Values estimated by a neural network for materials that may not exist (not first-principles results):

1. La2O2(O2) (C2/m), N substitutional on O: ML-r2SCAN with HSE06 band edges (remark: further charges may be stable) (0/1-) CTL above the VBM 2.70 eV
2. barium hexafluorogermanate (R-3m), K substitutional on Ba: ML-r2SCAN with HSE06 band edges (remark: further charges may be stable) (0/1-) CTL above the VBM 1.96 eV
3. LuO(NO3) (Aem2), Lu self-interstitial: ML-r2SCAN with HSE06 band edges (remark: further charges may be stable) (0/1-) CTL above the VBM 4.04 eV
4. C5H9NO (P21/c), C vacancy: ML-r2SCAN with HSE06 band edges (remark: further charges may be stable) (0/1-) CTL above the VBM 4.84 eV
5. strontium chromium fluoride (SrCrF5) (C2/c), F vacancy: ML-r2SCAN with HSE06 band edges (remark: further charges may be stable) (0/1-) CTL above the VBM 4.89 eV
6. Cu2CdSnSe2S2 (C2), P substitutional on S: ML-r2SCAN with HSE06 band edges (remark: further charges may be stable) (0/1-) CTL above the VBM 0.25 eV
7. Ca2Ta3Ag9SnTe16 (P-43m), Ag self-interstitial: ML-DD-RSH-CAM (remark: further charges may be stable) (0/1-) CTL above the VBM 1.91 eV
8. Ga8Nb7SbO32 (Cm), Mg on Nb's site: ML-r2SCAN with HSE06 band edges (remark: further charges may be stable) (0/1-) CTL above the VBM 1.72 eV
9. hafnium tin sulfide (HfSnS3) (Pnma), In substitutional on Sn: ML-DD-RSH-CAM (remark: further charges may be stable) (0/1-) CTL above the VBM 0.89 eV
10. LuNbO4 (C2/c), W on Nb's site: ML-r2SCAN with HSE06 band edges (remark: further charges may be stable) (0/1-) CTL above the VBM 4.64 eV
11. Be2Ge5N8 (C2/m), N-on-Ge antisite defect: ML-r2SCAN with HSE06 band edges (remark: further charges may be stable) (0/1-) CTL above the VBM 2.49 eV
12. lutetium tantalate (Pnc2), Ta-on-Lu antisite defect: ML-hybrid DFT (HSE06) (remark: further charges may be stable) (0/1-) CTL above the VBM 5.05 eV